Rough figures, taken from calculations and perturbed at random

Formula & Symmetry & System & Method & Remark & Result \\
\hline
wurtzite GaN & - & As on N's site next to a vacancy of N & approximate HSE06 & - & binding energy (positive if they attract) (between neutral defects) 0.76 eV \\
wurtzite AlN & P63mc & Li on Al's site next to Mg on Al's site & approximate HSE06 & - & energy of the -2/-3 transition above the valence band top 2.86 eV \\
rutile GeO2 & P42/mnm & complex of fluorine substituting for oxygen and a missing oxygen atom & approximate HSE06 & - & binding energy of the +3 complex -0.34 eV \\
YOF & R-3m & B migration by the interstitial mechanism, rhombohedral, charge +3 & approximate HSE06 & In r2SCAN a form with the displaced host atom further from the guest, or the host further rearranged, lies up to 0.2 eV below the lowest compact form; In r2SCAN the search met a form with two or more host atoms on other elements' sites, 1.2 eV under the path's top & migration energy (within the (0 0 1) plane) 0.96 eV \\
hexagonal La2O3 & - & Al in place of one La atom paired with substitutional Ge on the La sublattice & approximate HSE06 & - & transition level above valence band (+1/-1) 3.74 eV \\
HfSiO4 & I41/amd & single Al atom replacing Si and H at an interstitial site side by side & approximate HSE06 & - & binding energy (positive if they attract) (Al_Si(-1) + H_i(+1) → Al_Si–H_i(0)) 0.48 eV \\
Si-I & - & Te on Si's site next to interstitial F & approximate HSE06 & - & transition level above valence band (+1/0) 0.98 eV \\
β-Ga2O3 & - & In occupying one Ga site with one In atom in place of a host Ga atom as its nearest neighbour & approximate HSE06 & - & pair binding energy for a Fermi level at mid-gap -0.18 eV \\